Surrogate-model predictions

With estimated r2SCAN, we obtain for vacancy-assisted Li on C sites (with V_C) in TiC (rock-salt) a kinetic barrier to long-range diffusion of 4.29 eV.
With ML-r2SCAN, we obtain for Sn_C + V_C complex, q = 0 in SiC (4H) a migration energy of 6.22 eV.
With ML-HSE06, we obtain for Mo in interstitial configuration in charge state +3 in rutile TiO2 a long-range migration barrier of 1.82 eV.
With ML-estimated r2SCAN, we obtain for mobile interstitial Cr [+1] in C (Fd-3m) (diamond-cubic) a kinetic barrier to long-range diffusion of 1.95 eV.
Calculations on vacancy-assisted Br on O sites (with V_O) carrying total charge +1 in HfO2 (monoclinic) with ML-estimated r2SCAN yield a long-range migration barrier of 3.19 eV.
With ML-r2SCAN, we obtain for interstitial Pd in charge state +4 in Sc2O3 (Ia-3) (bixbyite) a migration enthalpy of 2.1 eV.
With ML-estimated r2SCAN, we obtain for diffusing Sb interstitials in charge state +3 in garnet Y3Al5O12 a migration barrier of 1.37 eV.
With estimated r2SCAN, we obtain for Sc on the W site paired with a W vacancy in W (Im-3m) (bcc) a diffusion barrier of 1.97 eV.
With estimated HSE06, we obtain for interstitially diffusing Cu in charge state 0 in WS2 (P63/mmc) (bulk 2H) a hopping barrier for long-range diffusion of 0.58 eV.
Calculations on mobile interstitial Ag in charge state 0 in La2O3 (P-3m1) (hexagonal) with surrogate r2SCAN yield a migration energy of 0.77 eV.
With ML-estimated r2SCAN, we obtain for vacancy-mediated nitrogen diffusion in CdTe (F-43m) (zinc-blende, on Te's site, paired with a vacancy of Te, charge +3) a migration energy of 1.24 eV.
With ML-predicted HSE06, we obtain for Cl migration by the interstitial mechanism in Ge (Fd-3m) (diamond-cubic, charge -1) a long-range migration barrier of 1.23 eV.
With ML-estimated r2SCAN, we obtain for interstitial Cr diffusion in BN (P63/mmc) (hexagonal, charge +2) a migration barrier of 0.45 eV.
With surrogate DFT-r2SCAN, we obtain for vanadium migration by the interstitial mechanism in ZnO (P63mc) (wurtzite, charge +4) a migration barrier of 1.38 eV.
With ML-estimated r2SCAN, we obtain for Cl_N bound to a nearest-neighbour N vacancy [+1] in Si2N2O (Cmc21) (orthorhombic) a long-range migration barrier of 4.57 eV.
Calculations on Ni(i), q = +2 in zinc-blende GaP with estimated r2SCAN yield a migration barrier of 0.84 eV.
With estimated HSE06, we obtain for the Ge_Ca–V_Ca complex in the 0 charge state in CaF2 (fluorite-type) a migration barrier of 1.91 eV.
With ML-r2SCAN, we obtain for Na_Ga bound to a nearest-neighbour Ga vacancy, q = -5 in wurtzite GaN a hopping barrier for long-range diffusion of 2.24 eV.
With estimated r2SCAN, we obtain for Ga migration by the vacancy mechanism in Al (Fm-3m) (fcc, on Al's site, paired with a vacancy of Al) an energy barrier for diffusion (excluding formation) of 0.87 eV.
Calculations on the Sn_Au–V_Au complex in Au (Fm-3m) (fcc) with surrogate r2SCAN yield a migration barrier of 0.69 eV.
Calculations on Te atom at an interstitial site carrying total charge 0 in MoS2 (P63/mmc) (bulk 2H) with surrogate HSE06 yield a migration enthalpy of 0.98 eV.
With ML-estimated r2SCAN, we obtain for interstitial N atoms with charge +1 in α-Al2O3 an activation energy for migration of 2.52 eV.
With surrogate r2SCAN, we obtain for Ni hopping via vacancies in TaC (Fm-3m) (rock-salt, on Ta's site, paired with a vacancy of Ta) a migration energy of 4.08 eV.
With ML-predicted r2SCAN, we obtain for F(i) in the +1 charge state in SrTiO3 (tetragonal) a migration energy of 1.73 eV.
With ML-r2SCAN, we obtain for Cr substituting Ag and migrating via a Ag vacancy in Ag (Fm-3m) (fcc) a hopping barrier for long-range diffusion of 0.58 eV.
Calculations on Sn substituting Ni and migrating via a Ni vacancy in NiSi2 (Fm-3m) (fluorite-type) with ML-estimated r2SCAN yield a migration barrier of 3.6 eV.
Calculations on C_int^-2 in SiGe, ordered as zinc blende (the real alloy is random) with ML-estimated r2SCAN yield a migration energy of 0.81 eV.
Calculations on the -2 state of Zr_Y with a neighbouring V_Y in YOF (rhombohedral) with ML-r2SCAN yield a diffusion barrier of 3.14 eV.
With surrogate r2SCAN, we obtain for the -3 state of vacancy-assisted Ti on Y sites (with V_Y) in Y2O3 (bixbyite) a migration barrier of 2.65 eV.
With surrogate HSE06, we obtain for Au migration by the interstitial mechanism in ZrO2 (P42/nmc) (tetragonal, charge +3) a migration barrier of 2.25 eV.
With ML-predicted HSE06, we obtain for P(N) diffusing via V(N) in the -1 charge state in Si3N4 (P63/m) (β-phase) a hopping barrier for long-range diffusion of 5.04 eV.
With surrogate r2SCAN, we obtain for N_int in the +1 charge state in SiO2 (P3221) (α-quartz) a migration barrier of 1.48 eV.